Machine-learning estimates, not calculations

Ti(0001)/Sc2C(01-11) interface by estimated r²SCAN+rVV10 => ideal work of separation 3.06 J/m²
I4/mmm Gd2BiO2(101) on Pm-3m LuMg(110) by estimated r²SCAN+rVV10 => ideal work of separation 1.88 J/m²
Sb2Te3(0001)/Ho2O2Se(0001) interface by estimated r²SCAN+rVV10 => ideal work of separation 0.28 J/m²
ScRh3(110)/AuZn(100) interface by estimated r²SCAN+rVV10 => ideal work of separation 3.81 J/m²
Pmc21 InGaN2(110) [wurtzite (10-10)] on P63mc BeO(10-10) by estimated r²SCAN+rVV10 => ideal work of separation 0.94 J/m²
LaCuO2(01-12)/FeAs2(101) interface by estimated r²SCAN+rVV10 => ideal work of separation 0.94 J/m²
Mg2GeO4(110)/YScO3(001) interface by estimated r²SCAN+rVV10 => ideal work of separation 2.84 J/m²
WP2(111)/BeS(110) interface by estimated r²SCAN+rVV10 (remark: this method failed a lab check: work of separation) => ideal work of separation 0.69 J/m²
I-43m Ca4Al6O13(100) on P42/mnm GeO2(100) by estimated r²SCAN+rVV10 => ideal work of separation 1.01 J/m²
I4/mmm Pt2Si(101) on Fm-3m NaBr(100) by estimated r²SCAN+rVV10 (remark: this method failed a lab check: work of separation) => ideal work of separation 0.48 J/m²
SrZnF4(001)/Cu2ZnSnS4(001) interface by estimated r²SCAN+rVV10 => ideal work of separation 0.75 J/m²
VN(100)/ScNi2(110) interface by estimated r²SCAN+rVV10 => ideal work of separation 2.85 J/m²
TiAl(001)/ZrAl3(001) interface by estimated r²SCAN+rVV10 => ideal work of separation 5.03 J/m²
P63/mmc Tc(10-10) on Ibam Ba2ZnBi2(010) by estimated r²SCAN+rVV10 (remark: this method failed a lab check: work of separation) => ideal work of separation 1.58 J/m²
Mg(0001)/HfIr3(111) interface by estimated r²SCAN+rVV10 => ideal work of separation 3.04 J/m²
I4/mmm Pt2Si(100) on R3m NiS(10-11) by estimated r²SCAN+rVV10 => ideal work of separation 1.68 J/m²
R-3m CuAlO2(01-12) on Pbam PbZrO3(011) by estimated r²SCAN+rVV10 => ideal work of separation 0.86 J/m²
Nb4AlC3(0001)/Zr(10-11) interface by estimated r²SCAN+rVV10 => ideal work of separation 4.04 J/m²
HoS(100)/Ag2ZnSnS4(001) interface by estimated r²SCAN+rVV10 (remark: this method failed a lab check: work of separation) => ideal work of separation 1.27 J/m²
HfSe3(001)/BaO(100) interface by estimated r²SCAN+rVV10 => ideal work of separation 0.43 J/m²
BaWO4(001)–Ti(0001) interface by estimated r²SCAN+rVV10 (remark: this method failed a lab check: a work of adhesion's change between two substrates) => ideal work of separation 2.08 J/m²
Ta3Al2C(100)/TaS2(0001) interface by estimated r²SCAN+rVV10 => ideal work of separation 1.92 J/m²
Co2Si(001)/hexagonal Co(0001) interface by estimated r²SCAN+rVV10 => ideal work of separation 3.93 J/m²
Nb3Ge(111)/K(111) interface by estimated r²SCAN+rVV10 => ideal work of separation 0.97 J/m²